# Machine-learning estimates for possibly hypothetical materials (not calculations)

ML-r2SCAN, quasi-harmonic to first order predicts that Ba2Ni3O8 in No. 12 has a mean linear thermal expansion at 300 K by r2SCAN of 6.5 10⁻⁶/K. ML-r2SCAN, quasi-harmonic to first order predicts that Y20Bi8IrRh3 in No. 55 has a mean linear thermal expansion at 300 K by r2SCAN of 11.4 10⁻⁶/K. ML-r2SCAN gives CaMg5P4 in No. 164 a mean linear thermal expansion at 300 K of 14.1 ppm/K. ML-r2SCAN, quasi-harmonic to first order gives Ni2Ge3Ir3PbO18 in No. 2 a mean linear thermal expansion at 300 K by r2SCAN of 6.5 10⁻⁶/K. ML-r2SCAN gives ZrCoAs in No. 216 a mean linear thermal expansion at 300 K of 8.0 ppm/K. ML-r2SCAN, quasi-harmonic to first order gives Y3ScSn6Pt10 in No. 160 a mean linear thermal expansion at 300 K by r2SCAN of 10.6 10⁻⁶/K. ML-r2SCAN predicts that Ta11B3N3 in No. 165 has a mean linear thermal expansion at 300 K of 5.3 ppm/K. ML-r2SCAN+rVV10, quasi-harmonic to first order gives K2LiAlAs2 in No. 72 a mean linear thermal expansion at 300 K by r2SCAN of 21.4 10⁻⁶/K. ML-r2SCAN, quasi-harmonic to first order predicts that Y3Zr2Co7B4C4 in Immm has a mean linear thermal expansion at 300 K by r2SCAN of 7.3 10⁻⁶/K. ML-r2SCAN, quasi-harmonic to first order predicts that Co4AuGa2 in No. 166 has a mean linear thermal expansion at 300 K by r2SCAN of 15.5 10⁻⁶/K. ML-r2SCAN gives Mo3W2 in P4/mbm a mean linear thermal expansion at 300 K of 5.1 ppm/K. ML-r2SCAN gives Mg8Ir4B in No. 227 a mean linear thermal expansion at 300 K of 9.9 ppm/K.